# Surrogate-model predictions for materials that may not exist (not calculations)

ML-HSE06 with spin–orbit coupling gives a Ga₀.₈₇₅Al₀.₁₂₅As/zinc selenide heterostructure on GaAs(001) (remark: this method failed a lab check) a hole barrier from the first layer into the second of 0.86 eV.
ML-HSE06 with spin–orbit coupling predicts that a Cd₀.₆₂₅Zn₀.₃₇₅S/Ga₀.₈₇₅In₀.₁₂₅As heterostructure on GaAs(001) (remark: this method failed a lab check) has a hole barrier from the first layer into the second of -1.50 eV.
ML-HSE06 with spin–orbit coupling gives an InSb₀.₂₅As₀.₇₅/magnesium telluride heterostructure on CdTe(001) (remark: this method failed a lab check) a hole barrier from the first layer into the second of 1.17 eV.
ML-HSE06 with spin–orbit coupling gives a Ga₀.₆₈₇₅In₀.₃₁₂₅P/In₀.₃₁₂₅Al₀.₃₇₅Ga₀.₃₁₂₅As₀.₈₁₂₅P₀.₁₈₇₅ heterostructure on GaAs(110) (remark: this method failed a lab check) a hole barrier from the first layer into the second of -0.28 eV.